La2O4S5ThZn4 (space group I-4m2) by ML-r2SCAN => hole effective mass mh* 1.17 m₀
CsCSe2S (space group P-1) by ML-r2SCAN+rVV10 => hole effective mass mh* 1.80 m₀
ordered Sr0.5Ca0.5H2 (space group Pnma) by ML-r2SCAN => hole effective mass mh* 1.11 m₀
Br6Cs2LiSc (space group R-3m) by ML-r2SCAN+rVV10 => hole effective mass mh* 1.79 m₀
Nb3Tc3MoW2S18 (space group Cm) by ML-r2SCAN+rVV10 => hole effective mass mh* 1.25 m₀
C6Cs2MgMnN6 (space group R3m) by ML-r2SCAN => hole effective mass mh* 6.7 m₀
NaO6Si2Y (space group P2_1/c) by ML-r2SCAN => hole effective mass mh* 6.9 m₀
AuS4Se (space group P-1) by ML-r2SCAN+rVV10 => hole effective mass mh* 1.34 m₀
B6Cs5Na13O33Pb9 (space group P2_1) by ML-r2SCAN => hole effective mass mh* 10.1 m₀
GaLu2O6Sc (space group P2_1/c) by ML-r2SCAN => hole effective mass mh* 2.45 m₀
AsMn3O14Sr3V (space group P1) by ML-r2SCAN => hole effective mass mh* 9.2 m₀
S4SnSr2 (space group P4_2/mcm) by ML-r2SCAN+rVV10 => hole effective mass mh* 1.38 m₀
ScSbSe3 (space group P21/m) by ML-r2SCAN+rVV10 => hole effective mass mh* 0.55 m₀
Ca2N3P (space group Cmce) by ML-r2SCAN => hole effective mass mh* 1.03 m₀
Cr3O10Rb2 (space group P6_3mc) by ML-r2SCAN => hole effective mass mh* 14.7 m₀
nickel tellurite (space group R-3) by ML-r2SCAN+U+rVV10 => hole effective mass mh* 2.71 m₀
Ta2Nb2Ga3Ag3Sn3S18 (space group P-1), carriers: both by ML-HSE06 with spin-orbit coupling where it matters, averaged at 300 K, over all directions => HSE06 mean hole effective mass mh* 1.52 m₀
BBe2N4P (space group Pmn2_1) by ML-r2SCAN+rVV10 => hole effective mass mh* 1.13 m₀
Al3HgLiO12Si3 (space group P-1) by ML-r2SCAN => hole effective mass mh* 7.4 m₀
Mg2O4Zr (space group P4_122) by ML-r2SCAN+rVV10, averaged at 300 K => ⟨mh*⟩ 4.5 m₀
palladium(II) sulfate (space group C2/c) by ML-r2SCAN => hole effective mass mh* 4.7 m₀
Ca3Mn8NaO16 (space group Cmce) by ML-r2SCAN+U => hole effective mass mh* 4.7 m₀
CaZnBr4 (space group Fd-3m) by ML-HSE06 with spin-orbit coupling where it matters, averaged at 300 K, over all directions => HSE06 mean hole effective mass mh* 1.95 m₀
CuLaSTe (space group I2_12_12_1) by ML-r2SCAN => hole effective mass mh* 0.66 m₀
AtBr2Fr (space group R-3m) by ML-r2SCAN+rVV10 => hole effective mass mh* 1.78 m₀
As4K6Na2Si (space group Ibam) by ML-r2SCAN+rVV10 => hole effective mass mh* 3.08 m₀
CsCuSe2 (space group P2_1/c) by ML-r2SCAN => hole effective mass mh* 2.08 m₀
Cd2SeTe2Tl2 (space group C2) by ML-r2SCAN+rVV10 => hole effective mass mh* 0.55 m₀
Ga3N14Sc11 (space group C222_1) by ML-r2SCAN => hole effective mass mh* 0.79 m₀
Lu2O5Sr2 (space group P4/mmm) by ML-r2SCAN => hole effective mass mh* 1.38 m₀
FrSc5Te8 (space group C2/m) by ML-r2SCAN+rVV10 => hole effective mass mh* 0.38 m₀
calcium uranate (space group P2_1/c) by ML-r2SCAN => hole effective mass mh* 2.56 m₀